K2In2SeI4 (P-1) was studied in ML-HSE06 hybrid DFT, where its predicted energy gap equals 2.61 eV.
the (001) K2Ca4Si8O21 surface (P-1) (from the bulk band edges) was studied in ML-r2SCAN meta-GGA, where its IP equals 6.40 eV.
ordered Mg1.2Zn1.8Nb (Pm-3m) was studied in ML-DFT (PBEsol), where its bulk resistivity at room temperature equals 29.8 μΩ cm.
A neutral Se vacancy in Ce2CoSe4 (Pc) (Se-rich) was studied in ML-r2SCAN+rVV10, where its E_f equals 2.86 eV.
Sc4RhZn2Ru (R-3m) was studied in ML-r2SCAN meta-GGA, where its shear modulus of elasticity equals 51 GPa.
Within an ML model of a dielectric-dependent hybrid+SOC, the β-(Al0.125Ga0.875)2O3–β-Ga2O3 heterointerface, (010) orientation, at the in-plane lattice constant of β-Al1.25Ga0.75O3 (remark: this method failed a lab check) is found to have a barrier height for electrons going from β-Al0.25Ga1.75O3 to β-Ga2O3 of -0.27 eV.
Within ML-r2SCAN meta-GGA, a (001)-oriented surface of SnO2 (stannic oxide) (Pbca) (from the bulk band edges) is found to have an IP of 8.40 eV.
Within ML-r2SCAN+rVV10, Pb(111) in contact with Fe2P-type Pd2Si(0001) (remark: this method failed a lab check) is found to have an interfacial cleavage energy of 1.73 J/m².
Within ML-r2SCAN+rVV10 with HSE06 band edges, TiN(001) in contact with B-type pentoxide-type Nb2O5(111) is found to have an E_c − E_F at the interface of 0.40 eV.
Within ML-r2SCAN+U, Lu2TiNiO6 (P21/c) (remark: without LO-TO splitting) is found to have a highest phonon wavenumber at q = 0 (without LO–TO splitting) of 697 cm⁻¹.
Within ML-HSE06+SOC, the In0.1875Al0.8125As0.75P0.25–Ge heterointerface, (001) orientation, at the in-plane lattice constant of GaAs (remark: this method failed a lab check) is found to have a barrier height for electrons going from In0.1875Al0.8125As0.75P0.25 to Ge of -0.05 eV.
Within ML-HSE06 hybrid DFT, K2Ag2PuS4 (C2/m) is found to have a predicted energy gap of 1.08 eV.
Within ML-r2SCAN, quasi-harmonic to first order, CoMn3O4 (C2/m) is found to have an average linear CTE at 300 K (r2SCAN) of 11.4 ppm/°C.
Within ML-r2SCAN with HSE06's shift, amorphous gallium-tellurium-selenium (23 at.% Ga, 67 at.% Te and 10 at.% Se) (remark: a learned potential made the glass; this method failed a lab check) is found to have a predicted optical band gap E_g from the Tauc plot of 0.69 eV.
Within ML-r2SCAN+rVV10, Nb4SiMo6C6 (F-43m) is found to have a predicted energy gap of 0.00 eV.
TlBi2CuS4 (Cmcm) was studied in ML-HSE06 hybrid DFT, where its predicted energy gap equals 1.12 eV.
amorphous Al69La22Ba9 oxynitride with 32% N was studied in ML-r2SCAN+rVV10 (remark: a learned potential made the glass), where its density (d) equals 4.31 g/cm^3.
Within ML-r2SCAN on a learned potential's paths, manganese diffusing interstitially in Mn5Bi3 (Cmmm) (path: the easiest) is found to have a migration energy barrier of 0.50 eV.
Within ML-r2SCAN with HSE06 band edges, Tm on W's site in ZnWN2 (P63/mmc) (remark: further charges may be stable; 4f levels left out) is found to have an ε(0/+) − E_v of 0.01 eV.
Within ML-r2SCAN+rVV10 with HSE06 band edges, Pd3Sn(111)/MnO2(110) (remark: this method failed a lab check) is found to have an E_c − E_F at the interface of 0.31 eV.
Within ML-r2SCAN+rVV10, a dilute Fe solute in C (P63/mmc) is found to have a solution energy relative to the elemental solute of 5.31 eV.
the In0.625Al0.375As0.6875Sb0.3125–In0.125Ga0.875As0.625Sb0.375 heterointerface, (001) orientation, at the in-plane lattice constant of InAs0.5P0.5 was studied in ML-HSE06+SOC (remark: this method failed a lab check), where its barrier height for electrons going from In0.625Al0.375As0.6875Sb0.3125 to In0.125Ga0.875As0.625Sb0.375 equals -0.20 eV.
Within ML-r2SCAN+rVV10, a film of HfIr3(111) on TiB(001) (remark: this method failed a lab check) is found to have a work of separation (WoS) of 5.15 J/m².
Within ML-HSE06+SOC, the InGaAs (18.75% In)–GaP heterointerface, (001) orientation, at the in-plane lattice constant of InAs0.1875P0.8125 (remark: this method failed a lab check) is found to have a barrier height for electrons going from In0.1875Ga0.8125As to GaP of 0.26 eV.